B6 Ca1 O18 Sr6 Zr1 [R-3, No. 148], F_O by ML-HSE06 (remark: further charges may be stable) -> charge-state transition level (-/0) referenced to the VBM 5.35 eV
Cs1 In1 S2 [C2/c, No. 15], N_S by ML-DD-RSH-CAM (remark: further charges may be stable) -> charge-state transition level (-/0) referenced to the VBM 2.67 eV
Ce1 I2 O1 [R3m, No. 160], Ceᵢ by ML-DD-RSH-CAM (remark: further charges may be stable) -> charge-state transition level (-/0) referenced to the VBM 1.52 eV
Ga7InAs8 [F-43m], Mg on In's site by ML-DD-RSH-CAM (remark: further charges may be stable) -> charge-state transition level (-/0) referenced to the VBM 0.01 eV
Ba2 F1 In1 O3 [P4/nmm, No. 129], K_Ba by ML-r2SCAN with HSE06 band edges (remark: further charges may be stable) -> charge-state transition level (-/0) referenced to the VBM 0.43 eV
Cu6 Nb1 Se8 Ta1 [F-43m, No. 216], Hᵢ by ML-r2SCAN with HSE06 band edges (remark: further charges may be stable) -> charge-state transition level (-/0) referenced to the VBM 1.46 eV
Ba2 O5 Pd1 Ti1 [P4/mmm, No. 123], V_Ba by ML-r2SCAN with HSE06 band edges (remark: further charges may be stable) -> charge-state transition level (-/0) referenced to the VBM 0.17 eV
In3 N5 Y2 [Cmc2₁, No. 36], Nᵢ by ML-r2SCAN with HSE06 band edges (remark: further charges may be stable) -> charge-state transition level (-/0) referenced to the VBM 1.54 eV